Neural-network predictions for materials that may not exist (not first-principles results).

hexagonal Pd6CoSn2 (space group P-62m) / ML-r²SCAN / bare plasma frequency ωpl 3.86 eV
Sc2CuSi (space group I41md), (100) surface / ML-r²SCAN / r²SCAN adsorption energy of N -2.69 eV
Ba9V3P4O2 (space group P21/c) / ML-r²SCAN / estimated energy band gap 0.00 eV
amorphous 57.9In2O3–17.5Ga2O3–24.6ZnO (mol%) / ML-r²SCAN (remark: a learned potential made the glass) / zero-frequency dielectric constant 15.0
monoclinic InAl2N3 (space group Cm), (010)-oriented surface / ML-r²SCAN / specific surface energy 2.03 J m-2
monoclinic C6H6AgWO3S (space group P2_1/c) / ML-r²SCAN+rVV10 / E_f -0.38 eV/atom
Fe37B31Nb32 glass / ML-r²SCAN (remark: a learned potential made the glass) / formation energy -0.12 eV/atom
tetragonal Nb5Tl2Te2 (space group I4/mmm) / ML-r²SCAN+rVV10 / modulus of elasticity in shear 25.2 GPa
Sc3NiIn3Ge2 (space group P-62m) / ML-r²SCAN / modulus of elasticity in shear 46.9 GPa
monoclinic Ba3Si4P6 (space group P2_1/m), (001)-oriented surface, from the bulk band edges / ML-HSE06 / valence band maximum below the vacuum level 4.53 eV
Al (space group Fm-3m), dilute Ga solute / ML-r²SCAN / ΔH_sol (elemental solute reference) 0.30 eV
monoclinic Li4Mn2IrF15 (space group Cm) / ML-r²SCAN / modulus of elasticity in shear 23.8 GPa